tetragonal Mg₆HfSc (P4/mmm, No. 123) by ML-DFT-r2SCAN -> Young's modulus 78 GPa
monoclinic Sn₂PtSe₂S₂ (C2/m, No. 12) by ML-r2SCAN+rVV10 -> zero point energy 31.2 meV/atom